Machine-learning estimates, not calculations

formula; theory; remark; ideal work of separation [J m⁻²]
Fd-3m YIr2(110) on Fm-3m ZrB12(100); ML-estimated r2SCAN+rVV10; -; 4.3
fcc Rh(100) on a cubic PdCu₃(111) substrate; ML-estimated r2SCAN+rVV10; -; 4
trigonal CaCd₂P₂(0001) on an orthorhombic SrV₂O₆(100) substrate; ML-estimated r2SCAN+rVV10; -; 0.4
P63/mmc AuSn(0001) on Fm-3m HgPo(100); ML-estimated r2SCAN+rVV10; -; 1.5
Re(0001) on PbF2(110) (fluorite structure); ML-estimated r2SCAN+rVV10; this method failed a lab check: a work of adhesion's change between two substrates; 0.9
Cmcm CaTi2O4(001) on Fm-3m Pb(111); ML-estimated r2SCAN+rVV10; -; 1.1
tetragonal NbP(101) on an orthorhombic CsCuO(110) substrate; ML-estimated r2SCAN+rVV10; this method failed a lab check: work of separation; 0.6
P-6m2 MoP(10-11) on Pbcn Rh2S3(010); ML-estimated r2SCAN+rVV10; this method failed a lab check: work of separation; 2.3
rhombohedral PdCoO₂(0001) on a pyrochlore Bi₂Ir₂O₇(110) substrate; ML-estimated r2SCAN+rVV10; -; 3.2
Pnma MoGe2(100) on P-421m BaS3(100); ML-estimated r2SCAN+rVV10; this method failed a lab check: work of separation; 1.5
cubic ScB₁₂(111) on a hexagonal SrPd₅(10-10) substrate; ML-estimated r2SCAN+rVV10; -; 4
rutile IrO₂(100) on a hexagonal ScB₂(10-11) substrate; ML-estimated r2SCAN+rVV10; -; 4.6
cubic Fe(110) on a cubic In₂O₃(110) substrate; ML-estimated r2SCAN+rVV10; this method failed a lab check: work of separation; 2.2
R-3m RbHoS2(11-20) on Fm-3m RaF2(111); ML-estimated r2SCAN+rVV10; -; 0.8
C2/m In2Si2O7(110) on R-3m NaLuS2(0001); ML-estimated r2SCAN+rVV10; -; 0.6
cubic LaNi₂(100) on a monoclinic BiVO₄(010) substrate; ML-estimated r2SCAN+rVV10; this method failed a lab check: work of separation; 1.9
RuAl(110) on V2O5(001) (shcherbinaite structure); ML-estimated r2SCAN+rVV10; this method failed a lab check: a work of adhesion's change between two substrates; 1.4
orthorhombic CaAg(111) on a tetragonal CuBSe₂(110) substrate; ML-estimated r2SCAN+rVV10; this method failed a lab check: work of separation; 1.1
tetragonal MnAl(001) on an orthorhombic Sr₂Sn(001) substrate; ML-estimated r2SCAN+rVV10; this method failed a lab check: work of separation; 1.4
Pm-3m LaB6(111) on Pm-3m LaSn3(111); ML-estimated r2SCAN+rVV10; -; 1.2
Cmcm TaB(010) on P21/m Nb2Se3(10-1); ML-estimated r2SCAN+rVV10; -; 2.5
cubic RuGe(100) on a layered antiperovskite Na₄OI₂(001) substrate; ML-estimated r2SCAN+rVV10; -; 0.8
orthorhombic Ir₃Si₄(100) on an orthorhombic Ti₉Se₂(100) substrate; ML-estimated r2SCAN+rVV10; -; 4.5
P-4m2 AlInP2(100) [zincblende (110)] on Fm-3m LiBr(100); ML-estimated r2SCAN+rVV10; -; 0.4
tetragonal Ba₂Nb₅O₉(001) on a tetragonal AgInSe₂(101) substrate; ML-estimated r2SCAN+rVV10; this method failed a lab check: work of separation; 1.1
orthorhombic Mo₂C(101) on a tetragonal CrO₂(110) substrate; ML-estimated r2SCAN+rVV10; -; 2.9
orthorhombic SrSn(001) on an α-Pt₂Si(100) substrate; ML-estimated r2SCAN+rVV10; -; 2.1
tetragonal ZnGeP₂(110) on a cubic NaF(100) substrate; ML-estimated r2SCAN+rVV10; -; 0.2
Ni(111)/ZrSi(210); ML-estimated r2SCAN+rVV10; this method has passed no lab check, and failed one on pairs that react; 3.9
trigonal La₂O₃(0001) on a cubic CaO(100) substrate; ML-estimated r2SCAN+rVV10; -; 1
rutile IrO₂(101) on an α-B₆O(0001) substrate; ML-estimated r2SCAN+rVV10; this method failed a lab check: work of separation; 4.8
Y(0001)/CaCO₃(10−14); ML-estimated r2SCAN+rVV10; this method failed a lab check: a work of adhesion's change between two substrates; 1